Source of all values: a machine-learned model estimating the named method's output, not calculations or measurements. Some random noise has been added.

The surrogate HSE06 number for the pairing energy (neutral pair from neutral constituents, > 0 is attractive) of the As$_\text{C}$-Cu$_\text{C}$ complex in cubic diamond (C) is 2.59 eV.
We report the surrogate HSE06 binding energy (positive if they attract) (between neutral defects) for a Re substitutional on Ca next to a Mn substitutional on Ca (Re$_{Ca}$–Mn$_{Ca}$) in fluorite calcium fluoride as about 1.15 eV.
Based on surrogate HSE06, the attachment energy (one extra neutral interstitial joining a neutral cluster, positive if bound) for an extra Cr atom between lattice sites attached to a vacancy whose nearest neighbours include four Te in diamond cubic Si (Fd-3m) is estimated at 0.5 eV.
At the surrogate HSE06 level, the binding energy (energy released when two neutral defects form a neutral pair) for one Hf atom adsorbed on the sheet and the Fe adatom side by side in single-layer MoTe2 is about 0.3 eV.
Our surrogate r2SCAN estimate of the dopant segregation energy (best interface site relative to the semiconductor interior, negative if the interface is preferred) for an extra C atom between lattice sites placed at the Ni-on-Si(001) interface (remark: an idealized interface) is -2.69 eV.
Based on surrogate HSE06, the association energy (isolated defects minus complex) for neutral pair from neutral constituents for H on Ge's site next to Re on Si's site in zinc-blende SiGe (F-43m, an ordered alloy) is estimated at 2.3 eV.
For a Sb–Si defect pair (Sb_Al–Si_O) in θ-aluminum oxide (C2/m), the surrogate HSE06 complex binding energy (neutral defects, energy released on pairing) is 3.6 eV.
